Rough figures, taken from calculations and perturbed at random

| Compound | Space group | Case | Method | Remark | Binding energy for (N_O–H_i)⁶⁺ formed from N_O⁵⁺ + H_i¹⁺ (positive = bound) [eV] |
|---|---|---|---|---|---|
| monoclinic HfO2 | #14 | N-for-O substitution next to a H interstitial defect | approximate DFT-HSE06 | the host may rearrange around N_O–H_i(+6); N_O–H_i(+6) may not be converged; N_O(+5) may not be converged | -1.22 |